Note: every value here is a machine-learned estimate of the named method's result; none was calculated or measured. Some random noise has been added.

Surrogate HSE06 pair binding energy (energy cost of separating the pair) for neutral defects for the vacancy-scandium pair (V_O–Sc_N) in sinoite (disilicon dinitride oxide): 2.9 eV.
What does surrogate HSE06 give for the binding energy (positive if they attract) (between neutral defects) of the vacancy-antimony pair (VZn–SbSe) in cubic zinc monoselenide? 0.7 eV.
For Si(Se)-Te(Se) in 2H-tungsten diselenide, the pair binding energy for neutral pair from neutral constituents (positive = bound) at the surrogate HSE06 level of theory is 0.4 eV.
For the Pt_Mo substitutional defect with substitutional Bi on the Mo site as its nearest neighbour in 1L-MoSe₂, the surrogate HSE06 pairing energy (isolated neutral defects minus neutral pair, positive if bound) is about 1.7 eV.
In this work, the E$_{b}$ (neutral defects, positive = bound) for the (F$_{\mathrm{i}}$–C$_{\mathrm{Te}}$) defect complex in zinc telluride (F$\bar{4}$3m, no. 216) at the surrogate HSE06 level is about 1.37 eV.
Result for an arsenic–sulfur defect pair (As_O–S_O) in HfZrO4 (Pc, an ordered alloy), surrogate HSE06 level, association energy for neutral pair from neutral constituents (> 0 is attractive): 1.5 eV.
Turning to a defect pair in 1L-MoTe₂ with Sc occupying one Te site next to a single Mg atom replacing Te, the surrogate HSE06 binding energy (neutral pair relative to its separate neutral parts, positive if bound) amounts to 1.19 eV.
Next is the C–Ni complex (C$_\text{As}$–Ni$_\text{i}$) in B3 AlAs, where surrogate HSE06 puts the pairing energy (neutral pair from neutral constituents, energy cost of separating the pair) at 1.2 eV.
The entry for the (Ge$_{Zr}$ + Al$_{Zr}$) complex in baddeleyite (ZrO$_2$) records the surrogate HSE06 binding energy (neutral pair from neutral constituents, positive means attraction) as about 0.8 eV.
Based on surrogate HSE06, the association energy (neutral defects, positive if bound) for Cd on Zn's site next to interstitial Al in InGaZnO4 (P2/m, an ordered alloy) is estimated at 0.01 eV.
Checked the surrogate HSE06 E_bind (energy released on pairing) for neutral defects for S on O's site next to interstitial Ni in MgO (Fm-3m) and got 0.5 eV.
Surrogate HSE06 | the N-vacancy pair (N_i–V_B) in h-boron nitride (P63/mmc, #194) | pairing energy (neutral defects, isolated defects minus complex) | 6.5 eV
Here the pair binding strength (energy by which the neutral pair lies below its separate neutral constituents) for 1L-MoS₂ containing a single Pd atom replacing Mo and one W atom adsorbed on the sheet as nearest neighbours is given by surrogate HSE06 as about 4.6 eV.
